{"formula": "As10Ba7Sc7", "sg": "P3121", "xc": "ML-r2SCAN", "mean interband ε″ (800–2500 nm)": 5.8}
{"formula": "AgNZr2", "sg": "R-3m", "xc": "ML-r2SCAN", "mean interband ε″ (800–2500 nm)": 35.9}
{"formula": "HfPd3Sc9Zn6", "sg": "P-3m1", "xc": "ML-r2SCAN", "mean interband ε″ (800–2500 nm)": 34.6}
{"formula": "CaGaRh2", "sg": "P63/mmc", "xc": "ML-r2SCAN", "mean interband ε″ (800–2500 nm)": 45.9}